crystal & space group & system & functional & remark & result \\
\hline
H in Ta at 800 K & - & - & ML-r²SCAN & - & Gibbs free energy of grain boundary segregation -0.59 eV \\
Ti$_9$Zn$_2$Al & #123 & - & ML-r²SCAN & without LO-TO splitting & top zone-centre optical mode 320 cm-1 \\
Ba$_6$Ga$_3$P$_{10}$N$_{19}$O$_2$ & #15 & - & ML-r²SCAN+rVV10 & - & elastic shear modulus 52 GPa \\
(NH$_4$)$_2$H$_2$As$_2$O$_6$ & #155 & - & ML-r²SCAN+rVV10 & - & conduction-band effective mass 1.32 mₑ \\
β-Al$_{0.25}$In$_{0.25}$Ga$_{1.5}$O$_3$/β-Ga$_{0.5}$Al$_{1.5}$O$_3$ heterostructure on a (001) β-Ga$_2$O$_3$ substrate & - & - & an ML model of a dielectric-dependent hybrid + spin-orbit coupling & this method failed a lab check & VBO (β-Al$_{0.25}$In$_{0.25}$Ga$_{1.5}$O$_3$ relative to β-Al$_{1.5}$Ga$_{0.5}$O$_3$) 0.29 eV \\
Cs3CaCuF9 & Pm-3m & - & ML-r²SCAN & - & elastic shear modulus 18.9 GPa \\
ZrSn3O8 & Pmmm & - & ML-r²SCAN, quasi-harmonic to first order & - & α$_V$/3 at 300 K (r2SCAN) 3.3 ppm/°C \\
amorphous Hf40Ta33Al21La6 oxide & - & - & ML-r²SCAN+rVV10 & a learned potential made the glass & E$_{form}$ -3.40 eV per atom \\
trigonal La$_2$O$_3$(0001)/trigonal SnSe$_2$(0001) stack & - & - & ML-r²SCAN+rVV10 with HSE06 band edges & - & VBO (La$_2$O$_3$ relative to SnSe$_2$) 0.00 eV \\
tetragonal Sn(100) on a tetragonal Zr$_2$Si(101) substrate & - & - & ML-r²SCAN+rVV10 & this method failed a lab check & work of separation (WoS) 2.42 J m-2 \\
K$_6$Se$_2$S & #139 & - & ML-r²SCAN+rVV10 & - & estimated energy gap 2.34 eV \\
As$_{68}$S$_{32}$ glass & - & - & ML-r²SCAN+D3 & a learned potential made the glass & E$_{form}$ 0.04 eV per atom \\
NbZn$_3$–BeTe(001) interface & - & - & ML-r²SCAN with HSE06 band edges & this method failed a lab check & electron barrier height 1.92 eV \\
Re(0001)/BeO(11−20) & - & - & ML-r²SCAN+rVV10 with HSE06 band edges & - & electron barrier height 5.18 eV \\
Ca$_8$La$_3$ErSi$_8$ & #164 & - & ML-r²SCAN, quasi-harmonic to first order & - & α$_V$/3 at 300 K (r2SCAN) 12.6 ppm/°C \\
Ca$_3$Lu$_4$O$_9$ & #146 & Ca and Lu on each other's sites, charge: 0 & ML-r²SCAN & - & antisite pair formation energy (nearby sites) 0.46 eV \\